ML-r²SCAN+rVV10 gives orthorhombic Cs5GeP3 (No. 62) an effective mass of holes of 3.2 mₑ.
ML-r²SCAN+rVV10 with HSE06 band edges predicts that Ba3Nb2O8(01-12) [R-3m]/MoTe2(0001) [P6_3/mmc] has a valence band offset Ev(Ba3Nb2O8) − Ev(MoTe2) of -2.0 eV.
ML-r²SCAN gives the (001) surface of MgZnCl4 (I41cd) an ionization potential of 8.1 eV.
ML-r²SCAN+rVV10 predicts that YSb(100) [Fm-3m] on a CdSe(10-10) [P6_3mc] substrate (remark: this method failed a lab check) has a work of separation (WoS) of 0.6 J/m2.
ML-r²SCAN+rVV10 gives melt-quenched amorphous (BaO)0.52(ZrO2)0.35(B2O3)0.13 (remark: a learned potential made the glass) a gravimetric density of 4.9 g/cm^3.
ML-r²SCAN predicts that the (102) surface of ScZr2Ga (P4/mmm) has a vacuum work function of 3.8 eV.
ML-r²SCAN+U gives monoclinic MnMgRb2F6 (No. 14) (remark: without LO-TO splitting) a highest-frequency Γ mode without LO–TO splitting of 499 1/cm.
ML-HSE gives BaSe (P63/mmc) an electronic dielectric constant of 4.8.
ML-HSE gives cubic ZrGe7F32 (No. 217) an electronic dielectric constant of 1.9.
ML-HSE predicts that P on Be's site in BeSnAsP (Cc) (remark: further charges may be stable) has a (+1/0) thermodynamic transition level above the valence band edge of 1.2 eV.
ML-HSEsol predicts that monoclinic TiBi2SmNO9 (No. 4) has an electronic dielectric constant of 4.5.
ML-r²SCAN predicts that La4TbBi2OsO13 (P4mm) has an effective mass of holes of 3.1 mₑ.
ML-HSE06 + SOC gives the Hg0.3125Cd0.125Mg0.5625S0.4375Se0.5625/In0.0625Al0.6875Ga0.25As0.5625Sb0.4375 heterojunction, (001) orientation, at the in-plane lattice constant of InP (remark: this method failed a lab check) a valence band offset Ev(Hg0.3125Cd0.125Mg0.5625S0.4375Se0.5625) − Ev(In0.0625Al0.6875Ga0.25As0.5625Sb0.4375) of -1.3 eV.
ML-r²SCAN+rVV10 predicts that neutral Vac_Mg in trigonal Mg6Se5S (No. 157) (Mg-rich regime) has a formation energy E_f of 5.8 eV.
ML-HSE predicts that trigonal ordered Cs1.5K0.5UBr2F4 (No. 149) has an electronic dielectric constant of 2.4.
ML-r²SCAN gives tetragonal AlMg3Ba2Ge4 (No. 115) a bare plasma frequency ωpl of 4.4 eV.